These calculated values have been blurred a little, so none is exact.

In approximate r²SCAN, the 3D migration energy barrier Em associated with Ti migration by the vacancy mechanism in CdTe (F-43m, zinc-blende, on Cd's site, paired with a vacancy of Cd, charge 0) is about 0.88 eV.
What does approximate r²SCAN give for the partition energy ΔE_part (Si0.5Ge0.5 − Ge) of Br in an interfacial interstitial site of the Si0.5Ge0.5/Ge(001) heterostructure (1.55 x 10^14 cm^-2) (remark: the alloy is an ordered stand-in)? about -0.1 eV.
This section concerns an Ag(111) coating on FeB-type TiSi(210), whose separation work in approximate r2SCAN+rVV10 is 2.0 J/m^2.
Next is lead occupying Ge or Si lattice sites at the interface of Si0.5Ge0.5 on (110)-oriented silicon (1.19 x 10^14 cm^-2) (remark: the alloy is an ordered stand-in), where approximate HSE puts the band offset shift (Si0.5Ge0.5 − Si) at about -0.03 eV.
Question: For the Ge-on-Si(110) heterointerface, what is the CBO (Ge relative to Si) in approximate HSE? Answer: about 0.0 eV.
